YAsO₄ (#14) was studied in ML-PBEsol, where its estimated band gap equals 4.05 eV.
A neutral vacant O site in Sr₂MoO₄ (#139) (O-rich conditions) was studied in ML-r2SCAN, where its formation energy equals 5.38 eV.
Within ML-r2SCAN, a Cu₃Ti gate electrode on a-HfO₂, interfacial oxygen 4.5 nm⁻² (remark: a learned potential made the glass; this method failed a lab check) is found to have an effective work function of 4.18 eV.
Mg₄Fe₂Ge₄IrRu (#72) was studied in ML-r2SCAN, where its bulk modulus equals 101 GPa.